Estimated by a model fitted to DFT

ML-predicted HSE06 gives a nearest-neighbor pair of Si replacing an Al atom and K substituting for Al in θ-Al2O3 an energy released by the reaction K_Al(-1) + Si_Al(+1) → K_Al–Si_Al(0) of 0.96 eV.

estimated HSE06 predicts that a complex of Cl at a site normally held by N and the V_Al defect at nearest-neighbour separation in wurtzite AlN (remark: shallow levels aren't counted) has a ε(+2/+1) above the valence band maximum of 0.84 eV.

ML-HSE06 gives one N atom in an interstitial position in the first coordination shell of one S atom in place of a host O atom in B4 ZnO (remark: shallow levels aren't counted) a transition level above valence band (+1/0) of 1.33 eV.

ML-predicted HSE06 gives Y on Ga's site next to interstitial Fe in wurtzite GaN a binding energy of the complex formed via Y_Ga(0) + Fe_i(+1) → Y_Ga–Fe_i(+1) of 0.2 eV.

surrogate HSE06 gives a nearest-neighbor pair of a nitrogen interstitial and a beryllium interstitial in cubic GaP a complex binding energy with E_F at the conduction band's bottom of 1.06 eV.

ML-predicted HSE06 predicts that Sr at a site normally held by Ga next to interstitial H in zinc-blende GaAs has a binding energy of the pair in charge state 0 of 0.89 eV.

ML-HSE06 gives C substituting for Ti paired with substitutional Si on the Ti sublattice in rutile TiO2 (space group P42/mnm) (remark: shallow levels aren't counted) a 0/-2 thermodynamic level (from VBM) of 3.15 eV.

ML-estimated r2SCAN gives Mo atom at an interstitial site, q = +1 in SnO (space group P4/nmm) (tetragonal) an energy barrier for diffusion (excluding formation) of 0.95 eV.

ML-estimated HSE06 gives a nearest-neighbor pair of an extra, interstitial Co atom and a C interstitial in m-ZrO2 a binding energy for E_F pinned at the conduction band's bottom of 0.64 eV.

ML-HSE06 predicts that Ag substituting for Ge and Ni at an interstitial site on neighbouring sites in α-quartz GeO2 has an energy gain upon Ag_Ge(-1) + Ni_i(+2) → Ag_Ge–Ni_i(+1) of 3.01 eV.

surrogate HSE06 gives a vacancy on the Hf sublattice with the Sc_Hf substitutional defect as its nearest neighbour in Hf0.5Zr0.5O2 in hafnia's polar orthorhombic form, with Hf and Zr in alternate (001) planes a binding energy evaluated at the host's own trapped hole's level of 0.58 eV.

ML-estimated HSE06 predicts that Y at an In site beside a Li atom occupying a Ga site in CuAu-type InGaAs2 (an ordered alloy) has a fixed-charge binding energy for Li_Ga(-1) + Y_In(0) → Li_Ga–Y_In(-1) of 0.05 eV.

ML-predicted HSE06 predicts that a nearest-neighbor pair of a N interstitial and the O vacancy in monoclinic HfO2 (remark: shallow levels aren't counted) has a +4/+3 level, VBM-referenced of 1.29 eV.

ML-predicted HSE06 gives Mn on In's site next to Sc on In's site in crystalline InGaZnO4, with Ga and Zn ordered in rows (remark: shallow levels aren't counted) an energy of the +1/0 transition above the valence band top of 0.91 eV.

ML-HSE06 gives Sc on Si's site next to a vacancy of N in β-Si3N4 a binding energy of the complex formed via Sc_Si(-1) + v_N(-1) → Sc_Si–v_N(-2) of 0.79 eV.

ML-predicted HSE06 gives B substituting for W immediately neighbouring the Se_S substitutional defect in bulk 2H-WS2 a binding energy (positive if they attract) (B_W(-2) + Se_S(0) → B_W–Se_S(-2)) of 0.09 eV.

surrogate HSE06 hybrid DFT predicts that a S-for-C substitution paired with vanadium in an interstitial position in zincblende SiC (remark: shallow levels aren't counted) has a double donor level (+1/+2) above E$_v$ of 1.69 eV.

estimated r2SCAN gives Pd migration by the vacancy mechanism in Nb (space group Im-3m) (bcc, on Nb's site, paired with a vacancy of Nb) a migration barrier of 1.21 eV.

surrogate HSE06 predicts that In replacing a Zn atom beside substitutional C on the Se sublattice in zinc-blende ZnSe (space group F-43m) (remark: shallow levels aren't counted) has a ε(0/-1) referenced to the valence band edge of 0.62 eV.

surrogate HSE06 gives a complex of a Mo_In substitution and niobium at an indium site in zinc-blende InP (space group F-43m) an energy released by the reaction Mo_In(+1) + Nb_In(0) → Mo_In–Nb_In(+1) of 0.32 eV.

ML-estimated HSE06 gives the nearest-neighbour configuration of one Zr atom in place of a host Mg atom and Li occupying one Mg site in MgO (space group Fm-3m) a complex binding energy with E_F at the conduction band's bottom of 0.17 eV.

ML-HSE06 gives an extra Cu atom between lattice sites next to the O interstitial in hexagonal La2O3 a binding energy (positive if they attract) (Cu_i(-1) + O_i(-2) → Cu_i–O_i(-3)) of 0.29 eV.

estimated HSE06 predicts that As replacing an O atom paired with substitutional Y on the Hf sublattice in zircon-type HfSiO4 (remark: shallow levels aren't counted) has a transition level for +1/0 relative to the VBM of 2.24 eV.

surrogate HSE06 predicts that substitutional Ga on the In site directly beside a single Se atom replacing O in bixbyite In2O3 has a binding energy (attraction positive) for Ga_In(0) + Se_O(0) → Ga_In–Se_O(0) of 0.51 eV.

ML-predicted HSE06 gives a complex of Hf substituting for Si and Na on the Si site in alpha-quartz SiO2 (space group P3221) a binding energy associated with Hf_Si(0) + Na_Si(0) → Hf_Si–Na_Si(0) of 1.21 eV.

ML-predicted HSE06 gives a single F interstitial as a nearest neighbour of the O_C substitutional defect in diamond (remark: shallow levels aren't counted) a +1/0 level relative to the VBM of 1.85 eV.

estimated r2SCAN gives Si-site Zn with an adjacent Si vacancy [-2] in Si (diamond-cubic) a rate-limiting migration barrier of 1.31 eV.

estimated HSE06 predicts that one Re atom in place of a host Ga atom paired with Si at a site normally held by Ga at nearest-neighbour distance in β-Ga2O3 has a binding energy of the neutral pair of 0 eV.

ML-predicted HSE06 gives Sc on the Ce sublattice adjacent to one Nb atom in place of a host Ce atom in fluorite CeO2 a binding energy (positive if they attract) (Nb_Ce(+1) + Sc_Ce(0) → Nb_Ce–Sc_Ce(+1)) of 0.45 eV.

ML-estimated r2SCAN gives Hf substituting Ga and migrating via a Ga vacancy in charge state -4 in GaSb (space group F-43m) (zinc-blende) an activation energy for migration of 2.04 eV.

surrogate HSE06 predicts that the Ta-on-Ti substitution immediately neighbouring N at a site normally held by O in tetragonal SrTiO3 has a binding energy for N_O(+7) + Ta_Ti(+1) → N_O–Ta_Ti(+8) of -0.31 eV.

surrogate HSE06 predicts that a complex of O substituting for N and Se replacing an O atom in orthorhombic Si2N2O (remark: shallow levels aren't counted) has a ε(-1/-3) referenced to the valence band edge of 6.13 eV.